ML-r²SCAN+rVV10 predicts that the (010) surface plane of Ga5As3S3 (space group Pmm2) has a surface energy of 0.7 J/m2.